Machine-learning estimates, not calculations

Calculations on the V_Si-Na_i pair in 4H-SiC with ML-HSE06 yield a complex binding energy, v_Si(-1) + Na_i(+1) → v_Si–Na_i(0) of 1.84 eV.
With ML-estimated HSE06, we obtain for a hydrogen atom at an interstitial site beside zinc in place of one carbon atom in cubic diamond (C) (remark: shallow levels aren't counted) a E(0/-1) − E_VBM of 1.52 eV.
Calculations on Al atom at an interstitial site, q = -1 in zinc-blende ZnTe with surrogate HSE06 yield a rate-limiting migration barrier of 1 eV.
With surrogate r2SCAN, we obtain for the Zr interstitial carrying total charge +4 in Sc2O3 (bixbyite) a migration energy of 2.22 eV.
With ML-estimated HSE06, we obtain for the nearest-neighbour pair of substitutional Mn on the Al site and Ta at a site normally held by Al in wurtzite AlN an energy gain upon Mn_Al(-1) + Ta_Al(+2) → Mn_Al–Ta_Al(+1) of 1.32 eV.
With ML-predicted r2SCAN, we obtain for In interstitial in charge state +1 in GeO2 (P42/mnm) (rutile) a migration barrier of 0.74 eV.
With ML-estimated HSE06, we obtain for F in place of one O atom beside substitutional As on the O sublattice in θ-Al2O3 (C2/m) (remark: shallow levels aren't counted) a 0/-2 level relative to the VBM of 6.22 eV.
With ML-HSE06, we obtain for Sn at an In site paired with Sr in place of one In atom in In0.5Ga0.5As, with In and Ga in alternate (001) planes (the real alloy is mostly random) a binding energy (positive if they attract) (Sn_In(+1) + Sr_In(-1) → Sn_In–Sr_In(0)) of 0.27 eV.